Estimates, from a fitted model

- Si<sub>4</sub>Ru<sub>5</sub>: ML-estimated bulk modulus ~ 290 GPa
- intermetallic LaNi<sub>0.6</sub>Ag<sub>0.4</sub>: ML-estimated elastic constant C11 ~ 64 GPa
- CBr3.97Cl0.03: ML-estimated band gap ~ 3.72 electron-volts
- Co<sub>2</sub>IrSe (cobalt iridium selenide) (R-3m, #166): ML-estimated rigidity ~ 47 GPa
- Si<sub>3</sub>Ni<sub>5</sub>: ML-estimated nanoindentation hardness ~ 5.3 GPa
- SrMgZnN2: ML-estimated band gap ~ 2.18 electron-volts
- Ga<sub>4</sub>C (gallium carbide): ML-estimated Young's modulus ~ 133 GPa
- Re0.97Os0.03O3: ML-estimated linear thermal expansion coefficient ~ 0.3 10⁻⁶/K